Predictions of a model fitted to DFT for materials that may not exist (not simulated directly):

formula, space group, system, theory, remark, result
LiSiO2, P2/m, (10-1) surface, ML-r2SCAN+rVV10, -, ionization energy 4.86 eV
Al3Re2O10, C2/m, -, ML-r2SCAN and HSE06, -, total (electronic + ionic) dielectric constant 20.7
"amorphous Ge–Si–As–Se (8 at.% Ge, 9 at.% Si, 12 at.% As and 71 at.% Se)", -, -, an ML model of a learned potential, -, density 3.78 g/cm³
Ni6Ge2PtRh, Pmn21, -, ML-r2SCAN meta-GGA, -, plasma frequency ωp 2.78 eV
Au(001)/quartz-type GeO2(0001) stack, -, -, ML-r2SCAN+rVV10, this method failed a lab check, W_sep 0.42 J m⁻²
(100)-oriented Pt2CdSb surface, Fm-3m, -, ML-r2SCAN+rVV10, -, γ_surf 0.84 J m⁻²
Cs3Rb2IrO6, C2/m, -, "ML-r2SCAN, from the Fermi surface", -, mean free-carrier plasma frequency ωpl 0.70 eV
tungsten(VI) oxide, Imm2, O vacancy, ML-DD-RSH-CAM, further charges may be stable, trap level Et − Ev (+/0) 3.99 eV
W3O8, Pbam, "neutral W vacancy, W-rich", ML-r2SCAN+U, -, E_form 4.34 eV
ZrNb5Ge2C, Immm, -, ML-r2SCAN meta-GGA, -, formation enthalpy -0.52 eV per atom
amorphous AlHfBaOx (Al:Hf:Ba = 69:16:15), -, -, ML-r2SCAN+rVV10, a learned potential made the glass, modulus of elasticity in tension 110 GPa
DyHfF7, P21, temperature: 300, ML-r2SCAN+rVV10, -, "isotopically pure average lattice thermal conductivity at 300 K (r2SCAN, BTE) 1.19 W m⁻¹ K⁻¹"